Estimated by a model fitted to DFT

When Fddd TiSi2(111) on I4/mmm VNi3(001) is calculated with ML-r2SCAN+rVV10, the work of separation (WoS) is 4.46 J/m2.